Estimated by a model fitted to DFT

Within ML-r2SCAN+rVV10, P63/mmc NiAs(10-11) on Pmmn CuTe(001) is found to have a work of separation of 0.9 J/m².
the Pd7Se2 (001)/PdSi (011) interface was studied in ML-r2SCAN+rVV10, where its work of separation equals 2.9 J/m².
Within ML-r2SCAN+rVV10, the Hf (0001)/YGa2 (0001) interface is found to have a work of separation of 3.4 J/m².
Fd-3m HfMo2(110) on Fm-3m Xe(111) was studied in ML-r2SCAN+rVV10 (remark: this method failed a lab check: work of separation), where its work of separation equals 0.4 J/m².
the WC (10-10)/NbO (110) interface was studied in ML-r2SCAN+rVV10, where its work of separation equals 2.5 J/m².
Within ML-r2SCAN+rVV10, Fm-3m YH2(111) on P4/mmm CoPt(001) is found to have a work of separation of 2.9 J/m².
P-421c Pd4S(100) on P63/mmc MgMoN2(0001) was studied in ML-r2SCAN+rVV10 (remark: this method failed a lab check: work of separation), where its work of separation equals 3 J/m².
Within ML-r2SCAN+rVV10, the CaPtO3 (011)/CaMg2N2 (0001) interface is found to have a work of separation of 2 J/m².